These notes report only estimates from a machine-learned model of what the named methods would give, not calculations or measurements. Some random noise has been added.

Q: What is the ML-predicted DFT-r2SCAN segregation energy (negative when the best interface site is more stable than a site inside the semiconductor) for an interface between Ti<sub>3</sub>Cu<sub>4</sub> (relaxed from COD 1525233) and Si(001) containing a single C atom replacing Si (remark: an idealized interface)? A: -1.5 eV.
Going by ML-predicted DFT-r2SCAN, the interface segregation energy for an interstitial Hf atom at the junction of Li and SiGe(001) (remark: an idealized interface) should be about -2.0 eV.
Property: dopant segregation energy (positive if the dopant prefers the semiconductor interior to every interface site); system: a substitutional N atom at the interface between ZrNi<sub>3</sub> and Si(001) (remark: an idealized interface); ML-predicted DFT-r2SCAN value: -2.8 eV.
The ML-predicted DFT-r2SCAN value of the best-site segregation energy for a single In atom replacing Si at an interface site in the PdCu<sub>3</sub>/Si(111) stack (remark: an idealized interface) is about -1.56 eV.
What does ML-predicted DFT-r2SCAN give for the segregation energy (minimum dopant energy over interface sites minus its energy within the semiconductor) of the P-on-Si substitution in the interfacial region of RhGe/Si(001) (remark: an idealized interface)? -0.7 eV.
For a single C atom replacing Si at the buried interface of Ga-covered Si(110) (remark: an idealized interface), ML-predicted DFT-r2SCAN gives the segregation energy (dopant energy at the best interface site minus that inside the semiconductor) as -0.94 eV.
Based on ML-predicted DFT-r2SCAN, the segregation energy for the Al_i defect at an interface site in the PtGe<sub>2</sub>/Ge(111) stack (remark: an idealized interface) is estimated at -2.9 eV.
We consider Be occupying one Si site at the interface of HfSi<sub>2</sub> (C49) on SiGe(001) (remark: an idealized interface), for which the ML-predicted DFT-r2SCAN interfacial segregation energy is -1.20 eV.
Method: ML-predicted DFT-r2SCAN; property: solute segregation energy (energy with the dopant at its preferred interface site less that with it in the semiconductor); structure: the C-on-Si substitution at the plane of contact between CaGe and Si(001) (remark: an idealized interface); value: -0.12 eV.
With exchange and correlation described by ML-predicted DFT-r2SCAN, the dopant segregation energy (best interface site relative to the semiconductor interior, negative if the interface is preferred) for the a-Hf<sub>0.5</sub>Zr<sub>0.5</sub>O<sub>1.45</sub>N<sub>0.36</sub>/Si(001) heterointerface hosting the Sb_Si substitutional defect (remark: an idealized interface; a learned potential made the glass) is about -0.50 eV.
The ML-predicted DFT-r2SCAN number for the interfacial segregation energy of substitutional Ge on the Si site at the junction of a-Si<sub>0.7</sub>Ge<sub>0.3</sub>O<sub>2</sub> and Si(001) (remark: an idealized interface; a learned potential made the glass) is about 0.0 eV.
At the ML-predicted DFT-r2SCAN level, the interfacial dopant segregation energy for an interface between Zn and Si(111) containing one B atom in an interstitial position (remark: an idealized interface) is -2.03 eV.
